Rough figures, taken from calculations and perturbed at random

Compound & Space group & Case & Functional & Remark & Binding energy E_b for neutral defects (positive means attraction) [eV] \\
\hline
monoclinic hafnium oxide & P21/c, No. 14 & yttrium-on-hafnium substitution adjacent to a sulfur-on-oxygen substitution & approximate hybrid DFT (HSE06) & a level of S_O–Y_Hf may be missing & 1.37 \\